Estimated by a model fitted to DFT

Task: estimate the ML-r²SCAN+rVV10 result for Fm-3m NbC(100) on Pm-3m LaAlO3(110) (remark: this method failed a lab check: work of separation).
Answer: ideal work of separation (W_sep) 1.34 J/m2

Q: What does ML-r²SCAN+rVV10 give for the orthorhombic Si₂N₂O(110)/rhombohedral LaAlO₃(10-11) interface?
A: The ideal work of separation (W_sep) is 2.44 J/m2.

Q: What does ML-r²SCAN+rVV10 give for the orthorhombic RuB₂(110)/cubic Ag₂O(110) interface (remark: this method failed a lab check: work of separation)?
A: The ideal work of separation (W_sep) is 3.12 J/m2.

Q: What does ML-r²SCAN+rVV10 give for the TaN(10-11) [P-62m]/hcp Lu(0001) interface?
A: The ideal work of separation (W_sep) is 3.83 J/m2.

Q: What does ML-r²SCAN+rVV10 give for NiAl(110) deposited on PdCoO₂(01−12) (remark: this method has passed no lab check, and failed one on pairs that react)?
A: The separation work is 2.38 J/m2.

Task: estimate the ML-r²SCAN+rVV10 result for the hexagonal Zn(10-10)/hexagonal BeO(10-10) interface (remark: this method failed a lab check: work of separation).
Answer: ideal work of separation (W_sep) 0.57 J/m2

Task: estimate the ML-r²SCAN+rVV10 result for the orthorhombic As₂O₅(100)/hexagonal WSe₂(0001) interface.
Answer: ideal work of separation (W_sep) 0.51 J/m2

Task: estimate the ML-r²SCAN+rVV10 result for the zinc-blende BeTe(111)B/cubic Li₂S(111) interface.
Answer: ideal work of separation (W_sep) 0.73 J/m2